Properties predicted by machine learning for real and hypothetical materials:

crystal & symmetry & theory & remark & result \\
\hline
cubic CuCl (100) grown on wurtz-stannite Cu2CdSiS4 (010) & - & ML-r2SCAN+rVV10 & this method failed a lab check & work of interfacial separation 0.61 J m⁻² \\
HoOsC4 & Pbam, no. 55 & ML-r2SCAN & - & ω_p 3.21 eV \\
VNi3 on AlGaN2(0001) & - & ML-r2SCAN with HSE06 band edges & this method failed a lab check & Schottky barrier Φ_n 1.64 eV \\
Al33Ge13S41As13 glass & - & ML-r2SCAN+rVV10 & a learned potential made the glass & per-atom formation energy -0.84 eV per atom \\
ordered K2.5Rb2.5TbO4 & Pmmn, no. 59 & ML-HSE06 & - & high-frequency relative permittivity 2.70 \\
Cs4SrPa2Ni4S9 & C222 & ML-r2SCAN & - & average electron effective mass 4.0 mₑ \\
60.1SiO2-22.4Al2O3-17.5Y2O3 glass (mol%) & - & ML-r2SCAN & a learned potential made the glass & ΔE_form -3.21 eV per atom \\
YN & P63/mmc & ML-r2SCAN, quasi-harmonic to first order & - & direction-averaged linear expansion coefficient α_L(300 K) computed with the r2SCAN functional 6.5 ppm/K \\